A fitted model's guesses for possibly hypothetical materials (not calculations).

ML-r2SCAN predicts that triclinic Cu14Ge8S23 (P-1, #2) has an average electron effective mass of 0.20 m_0.
ML-r2SCAN+rVV10 predicts that Ca15Y2Mn5Se23 (F-43m) has an average electron effective mass of 1.0 m_0.